Surrogate-model predictions

Within ML-estimated r²SCAN+rVV10, the AlB2-type YSi₂(112̄0)/Mg(101̄0) interface is found to have a work of separation of 1.26 J/m2.

Within ML-estimated r²SCAN+rVV10, the TmAu(110)/Sr₃GeO(100) interface (remark: this method failed a lab check: work of separation) is found to have a work of separation of 1.16 J/m2.

the ZrSi₂(010)/V₃Si(100) interface was studied in ML-estimated r²SCAN+rVV10, where its work of separation equals 4.3 J/m2.

Within ML-estimated r²SCAN+rVV10, Fd-3m LaNi2(111) on Cmcm HfGe2(010) is found to have a work of separation of 2.72 J/m2.

Within ML-estimated r²SCAN+rVV10, the YSi(111)/cubic CuI(110) interface (remark: this method failed a lab check: work of separation) is found to have a work of separation of 1.05 J/m2.

the MoC(101̄0)/PdGe(111) interface was studied in ML-estimated r²SCAN+rVV10, where its work of separation equals 2.73 J/m2.

Within ML-estimated r²SCAN+rVV10, Fm-3m ScS(100) on I-4 Zr3Te(100) is found to have a work of separation of 1.45 J/m2.

the Pb(100)/tetragonal GeO₂(100) interface was studied in ML-estimated r²SCAN+rVV10 (remark: this method failed a lab check: work of separation), where its work of separation equals 0.46 J/m2.

Within ML-estimated r²SCAN+rVV10, the AlAs(110)/SnSe₂(0001) interface is found to have a work of separation of 0.18 J/m2.

P-1 HfZrO4(001) [baddeleyite (001)] on R-3m SnSb2Te4(0001) was studied in ML-estimated r²SCAN+rVV10, where its work of separation equals 0.4 J/m2.

the Tc(0001)/RhSi(110) interface was studied in ML-estimated r²SCAN+rVV10, where its work of separation equals 3.96 J/m2.

P63/mmc Ta2GaC(0001) on Fm-3m ZrB12(100) was studied in ML-estimated r²SCAN+rVV10, where its work of separation equals 4.92 J/m2.

the AgBr(100)/SrHfO₃(010) interface was studied in ML-estimated r²SCAN+rVV10, where its work of separation equals 1.05 J/m2.

the Bi₁₂GeO₂₀(100)/tetragonal ZrO₂(001) interface was studied in ML-estimated r²SCAN+rVV10, where its work of separation equals 1.36 J/m2.

Within ML-estimated r²SCAN+rVV10, W(110) in contact with InTaO₄(1̄11) (remark: this method failed a lab check: a work of adhesion's change between two substrates) is found to have a work of separation of 2.08 J/m2.

Pm-3m LuMg(110) on P4/nmm InBi(001) was studied in ML-estimated r²SCAN+rVV10, where its work of separation equals 1.5 J/m2.

Within ML-estimated r²SCAN+rVV10, the ZrIr₃(100)/Ni₃P(110) interface is found to have a work of separation of 3.81 J/m2.

Ir(001) in contact with WO₂(111) was studied in ML-estimated r²SCAN+rVV10 (remark: this method has passed no lab check, and failed one on pairs that react), where its work of separation equals 2.45 J/m2.

Within ML-estimated r²SCAN+rVV10, the Bi₃Se₄(0001)/Ba₃As₂O₈(0001) interface (remark: this method failed a lab check: work of separation) is found to have a work of separation of 0.21 J/m2.

Within ML-estimated r²SCAN+rVV10, the AlB2-type YSi₂(101̄0)/orthorhombic SrZrO₃(001) interface (remark: this method failed a lab check: work of separation) is found to have a work of separation of 1.18 J/m2.

the MgAu(111)/TiAl₃(001) interface was studied in ML-estimated r²SCAN+rVV10, where its work of separation equals 2.68 J/m2.

the V₃S(101)/HfRu(110) interface was studied in ML-estimated r²SCAN+rVV10, where its work of separation equals 3.59 J/m2.

Within ML-estimated r²SCAN+rVV10, the ScGe(111)/CuAlS₂(110) interface (remark: this method failed a lab check: work of separation) is found to have a work of separation of 1.18 J/m2.

Within ML-estimated r²SCAN+rVV10, Im-3m Cr(110) on I4/mmm ZrAl3(101) is found to have a work of separation of 3.29 J/m2.